# ML estimates for known or invented materials (not calculations)

- (021) Sc7Cr4N12 surface (#1): ML-r²SCAN surface energy 1.45 J/m²
- PbSn2S5 (#62): ML-r²SCAN (remark: without LO-TO splitting) highest zone-center phonon 358 cm⁻¹